| Crystal | Space group | Functional | Remark | Maximum zone-center phonon frequency (no LO-TO splitting) [cm-1] |
|---|---|---|---|---|
| monoclinic Zn$_4$GaAlAs$_2$Se$_4$ | C2/m, monoclinic | ML-r2SCAN meta-GGA | without LO-TO splitting | 377 |
| tetragonal Pu(P$_2$S$_6$)$_2$ | I4$_1$/a, tetragonal | ML-r2SCAN meta-GGA | without LO-TO splitting | 639 |
| orthorhombic W$_2$NiRh$_2$Ir$_3$ | Amm2, orthorhombic | ML-r2SCAN meta-GGA | without LO-TO splitting | 236 |
| orthorhombic SrCaZnSe$_3$ | Cmcm, orthorhombic | ML-r²SCAN+rVV10 | without LO-TO splitting | 246 |
| monoclinic AgTeO$_3$ | P2$_1$/m, monoclinic | ML-r2SCAN meta-GGA | without LO-TO splitting | 739 |
| monoclinic Li$_6$La$_9$Cr$_3$Ga$_{15}$O$_{46}$ | C2/c, monoclinic | ML-r2SCAN meta-GGA | without LO-TO splitting | 799 |
| Rb2TcF6 | P-3m1 | ML-r2SCAN meta-GGA | without LO-TO splitting | 600 |
| FrHPO3F | P21 | ML-r2SCAN meta-GGA | without LO-TO splitting | 2684 |
| cubic Cu$_3$WSe$_4$ | P$\bar{4}$3m, cubic | ML-r²SCAN+rVV10 | without LO-TO splitting | 284 |
| orthorhombic Na$_2$GeS$_3$ | Imm2, orthorhombic | ML-r2SCAN meta-GGA | without LO-TO splitting | 427 |
| orthorhombic Zr$_2$PON | Pmmn, orthorhombic | ML-r²SCANh | without LO-TO splitting | 697 |
| BiTa7O19 | P6322 | ML-r²SCAN+U | without LO-TO splitting | 964 |